Calculated results with some random noise added

1. 4H-CSi, complex of a vacant Si site and a vanadium dopant on a Si site: approximate DFT-HSE06 (remark: vanadium_Si–v_Si(-4) may not be converged; vanadium_Si–v_Si can rearrange into a lower defect) (-4/-3) thermodynamic transition level below the conduction band edge 0.09 eV
2. cubic CaF2, interstitial F next to a H_i interstitial: approximate HSE06 energy of the 0/-2 transition below the conduction band bottom 2.67 eV
3. theta-Al2O3, fluorine atom occupying an oxygen site next to a hydrogen atom at an interstitial site: approximate HSE06 depth of the 0/-2 level below the CBM -0.01 eV
4. rhombohedral LaAlO3, Sr replacing a La atom beside Ca substituting for La: approximate HSE06 ε(-1/-2) measured down from the conduction band edge 5 eV